crystal; symmetry; system; method; remark; result
SrMg3SiN4; I41/a; Li on Mg's site; ML-HSE06; further charges may be stable; charge-state transition level (0/−) referenced to the VBM 0.51 eV
cubic Bi2O; Pn-3m; (221) surface; ML-r²SCAN+rVV10; -; WF 3.92 eV
Ca4Au5Zn3; Pm; (11-1) surface; ML-r2SCAN; -; WF 3.20 eV
amorphous silicon lanthanum oxide (Si0.58La0.42O1.79); -; -; an ML model of a learned potential; -; density ρ 4.16 g/cm³
rhombohedral Li3Rh2Sn3; R3m; (11-20) surface; ML-r2SCAN; -; WF 4.01 eV
tetragonal Gd2VO4(AsO4); I-4m2; (100) surface, from the bulk band edges; ML-r2SCAN; -; ionization energy 7.97 eV
amorphous Sr25Si13.4Mg7.9O41.3N12.3; -; -; an ML model of a learned potential; -; density ρ 3.87 g/cm³
monoclinic Ca2YAgHg2O6; P2_1/m; Li substituting for Hg; an ML model of the study of a defect (r²SCAN, against HSE06's band edges); further charges may be stable; defect formation energy (DFE) with EF at the center of the band gap, under defect-favoring growth conditions 0.73 eV
MoIr3/AlGaSb2(001) Schottky contact; -; -; ML-r²SCAN with HSE06 band edges; this method failed a lab check; barrier height ΦBn 0.54 eV
Ni(001) on MoB(112) (α-MoB structure); -; -; ML-r²SCAN+rVV10; this method failed a lab check; work of separation (WoS) 4.69 J/m²
Pt3Sn(111) bonded to YF3(001) (β-YF3 type); -; -; ML-r²SCAN+rVV10 with HSE06 band edges; -; barrier height ΦBn 4.96 eV
Ca16Mo15TeO48; P-1; -; ML-r²SCAN+U; -; bulk modulus 179 GPa
monoclinic Ba2Mg2Sb2O; C2/m; -; ML-r2SCAN; without LO-TO splitting; maximum zone-center phonon frequency (no LO-TO splitting) 444 cm^-1
CsHg3F7; C2/m; -; ML-r2SCAN; -; predicted band gap 1.60 eV
orthorhombic NbRh6Ga5; Cmmm; (001) surface; an ML model of the study of adsorption in HSE06 (starting from r²SCAN's structures); -; hydrogen adsorption energy calculated with the HSE06 hybrid functional -0.38 eV
monoclinic C12H8MoN4O2; P2_1; -; ML-HSE06; -; predicted band gap 2.76 eV
amorphous yttrium zirconium lithium oxide (Y0.53Zr0.25Li0.22O1.405); -; -; ML-r2SCAN; a learned potential made the glass; static relative permittivity 18.6
orthorhombic Y4Ta6Si7Sn; Pnma; -; ML-r2SCAN; -; bulk modulus 146 GPa
La3Ge6N11; P4bm; -; ML-r²SCAN, quasi-harmonic to first order; -; direction-averaged linear expansion coefficient αL(300 K) computed with the r2SCAN functional 4.4 10⁻⁶/K
amorphous silicon strontium oxide (Si0.61Sr0.39O1.61); -; -; ML-HSE06; a learned potential made the glass; predicted bandgap energy with band tails included 5.37 eV
amorphous Te-As-Ge (7 at.% As and 5 at.% Ge, balance Te); -; -; ML-r²SCAN with HSE06's shift; "a learned potential made the glass; this method failed a lab check"; predicted band gap energy by the Tauc method 0.53 eV
BSr; Pmma; -; ML-r²SCAN+rVV10; -; predicted band gap 0.00 eV
ScVO4(100)/Ge(111) interface; -; -; ML-r²SCAN+rVV10 with HSE06 band edges; -; valence-band edge of ScVO4 above that of Ge -3.78 eV
monoclinic Hf2Pd(PO4)2; C2/m; -; ML-r2SCAN; -; ε(0) 9.5
amorphous Ge22Sb16Se31Te31; -; -; ML-r²SCAN+rVV10; a learned potential made the glass; Young modulus 19.7 GPa
orthorhombic CaFeTaO6; Cmcm; -; ML-r²SCAN+U; -; predicted band gap 0.81 eV
interface of InP0.25As0.75 with Zn0.5Hg0.5S on a (001) InP substrate; -; -; ML-HSE06 with spin–orbit coupling; this method failed a lab check; valence-band edge of InAs0.75P0.25 above that of Hg0.5Zn0.5S 0.78 eV
largely disordered Al3Lu/amorphous HfO2 interface, with 4.5 O/nm² at the interface; -; -; ML-r2SCAN; a learned potential made the glass; W_sep (unrelaxed) 3.35 J/m²
Mn3SnO8; P63mc; Sn vacancy, in the growth that favours it most; ML-r²SCAN with HSE06 band edges; further charges may be stable; defect formation energy at mid-gap 6.24 eV
SrNbVO6; P3; -; ML-r2SCAN; -; effective mass (holes) 4.2 m_e
Fm-3m CaF2(110) on F-43m ZnSe(100); -; -; ML-r²SCAN+rVV10 with HSE06 band edges; -; valence-band edge of CaF2 above that of ZnSe -4.77 eV
cubic Ni2PtHfO6; Fm-3m; evaluated at temperature T = 300 K; ML-r2SCAN; -; lattice thermal conductivity without isotope scattering 12.1 W/m·K